Estimated by a model fitted to DFT

estimated HSE06 predicts that Nb on Hf's site next to Se on O's site in monoclinic HfO2 (P21/c) (remark: shallow levels aren't counted) has a (3+/+) defect level above the top of the valence band of 1.56 eV.
ML-predicted r2SCAN predicts that interstitial Fe diffusion in β-Ga2O3 (net charge 0) has a migration barrier of 0.24 eV.
ML-HSE06 predicts that a nearest-neighbor W_Y–H_i pair in cubic Y2O3 (Ia-3, cubic) (remark: shallow levels aren't counted) has a (0/-) defect level above the top of the valence band of 4.79 eV.
ML-HSE06 predicts that a nearest-neighbor Ca_Sr–In_Sr pair in tetragonal SrTiO3 has an association energy for (Ca_Sr-In_Sr)^0 formed from Ca_Sr^0 + In_Sr^0 (energy cost of separating the pair) of -0.14 eV.
ML-estimated HSE06 predicts that a nearest-neighbor Cr_i–F_i pair in periclase (MgO) has an association energy for neutral pair from neutral constituents (energy cost of separating the pair) of 4.67 eV.
ML-predicted HSE06 gives In on Si's site next to Sc on Si's site in 4H-SiC (P63mc) an association energy for neutral pair from neutral constituents (energy cost of separating the pair) of 0.17 eV.
surrogate r2SCAN predicts that interstitial Al diffusion in diamond-cubic Si (triply positive) has a migration barrier of 0.97 eV.
estimated HSE06 predicts that a nearest-neighbor Ti_Al–K_i pair in wurtzite AlN has an association energy for EF at the VBM (energy cost of separating the pair) of -0.36 eV.
ML-estimated r2SCAN gives Si migration by the vacancy mechanism in Al2O3 (C2/m) (θ-phase, on O's site, paired with a vacancy of O, charge -2) a migration barrier of 4.32 eV.
estimated HSE06 gives a nearest-neighbor Mo_La–Re_La pair in hexagonal La2O3 (P-3m1, trigonal) (remark: shallow levels aren't counted) a (3-/4-) defect level above the top of the valence band of 5.02 eV.
ML-HSE06 predicts that a nearest-neighbor C_Ga–K_Ga pair in wurtzite GaN (P63mc, hexagonal) has an association energy for (C_Ga-K_Ga)^2+ formed from C_Ga^+ + K_Ga^+ (energy cost of separating the pair) of 1.6 eV.
estimated r2SCAN gives interstitial F diffusion in anatase TiO2 (singly negative) a migration barrier of 0.56 eV.
ML-predicted HSE06 gives a nearest-neighbor Mo_In–Co_i pair in ZB InP an association energy for (Mo_In-Co_i)^+ formed from Mo_In^0 + Co_i^+ (energy cost of separating the pair) of 0.4 eV.
ML-predicted HSE06 predicts that a nearest-neighbor P_Hf–Li_i pair in HfZrO4 (hafnium zirconium oxide) (Pc, monoclinic) (alloy with ordered site occupancy) has an association energy for neutral pair from neutral constituents (energy cost of separating the pair) of 2.17 eV.
estimated HSE06 gives a nearest-neighbor C_Cd–H_i pair in zinc-blende CdTe an association energy for (C_Cd-H_i)^- formed from C_Cd^0 + H_i^- (energy cost of separating the pair) of 1.48 eV.
estimated HSE06 predicts that Ge on B's site next to Zr on B's site in h-BN (P63/mmc) has an association energy for (Ge_B-Zr_B)^+ formed from Ge_B^0 + Zr_B^+ (energy cost of separating the pair) of 0.49 eV.
surrogate HSE06 gives a nearest-neighbor Sn_B–V_B pair in cubic BAs (F-43m, cubic) an association energy for (Sn_B-V_B)^- formed from Sn_B^+ + V_B^2- (energy cost of separating the pair) of 1.51 eV.
ML-HSE06 predicts that interstitial Fe diffusion in bulk 2H-WSe2 (net charge 0) has a migration barrier of 1.07 eV.
ML-HSE06 gives a nearest-neighbor K_Si–Be_i pair in zircon (ZrSiO4) an association energy for (K_Si-Be_i)^0 formed from K_Si^2- + Be_i^2+ (energy cost of separating the pair) of 2.71 eV.
ML-predicted r2SCAN predicts that interstitial As diffusion in garnet Y3Al5O12 (singly negative) has a migration barrier of 0.7 eV.
estimated HSE06 predicts that a nearest-neighbor Zr_Zn–Cu_i pair in zincite (ZnO) (remark: shallow levels aren't counted) has a (4+/3+) defect level above the top of the valence band of 0.18 eV.
ML-estimated HSE06 gives a nearest-neighbor Be_Si–Ca_Si pair in α-quartz SiO2 an association energy for neutral pair from neutral constituents (energy cost of separating the pair) of 3.33 eV.
ML-predicted HSE06 gives Ge on Sn's site next to interstitial H in rutile SnO2 (P42/mnm) an association energy for EF at the VBM (energy cost of separating the pair) of -0.09 eV.
ML-estimated r2SCAN predicts that V_Ge-mediated Mn_Ge diffusion in diamond-cubic Ge (doubly positive) has a migration barrier of 1.1 eV.
ML-HSE06 predicts that a nearest-neighbor In_Zr–Ti_Zr pair in monoclinic ZrO2 (remark: shallow levels aren't counted) has a (0/-) defect level below the bottom of the conduction band of 4.54 eV.
ML-predicted HSE06 predicts that a nearest-neighbor Na_Cu–Ta_Cu pair in cuprite (Cu2O) has an association energy for (Na_Cu-Ta_Cu)^2+ formed from Na_Cu^0 + Ta_Cu^2+ (energy cost of separating the pair) of 0.26 eV.
ML-estimated HSE06 predicts that a nearest-neighbor Y_In–K_i pair in bixbyite In2O3 has an association energy for neutral pair from neutral constituents (energy cost of separating the pair) of 0.06 eV.
ML-HSE06 predicts that a nearest-neighbor V_N–V_Si pair in beta-Si3N4 (P63/m, hexagonal) has an association energy for EF at midgap (energy cost of separating the pair) of 4.54 eV.
ML-HSE06 gives a nearest-neighbor F_O–P_In pair in InGaZnO4 (indium gallium zinc oxide) (P2/m, monoclinic) (alloy with ordered site occupancy) (remark: shallow levels aren't counted) a (3+/+) defect level above the top of the valence band of 2.42 eV.
ML-predicted r2SCAN gives interstitial W diffusion in zinc-blende ZnS (net charge +4) a migration barrier of 1.43 eV.
ML-HSE06 predicts that a nearest-neighbor Ca_Ga–Fe_i pair in GaSb-I (remark: shallow levels aren't counted) has a (0/-) defect level above the top of the valence band of 0.51 eV.
estimated r2SCAN predicts that interstitial Sn diffusion in rhombohedral LaAlO3 (net charge 0) has a migration barrier of 1.06 eV.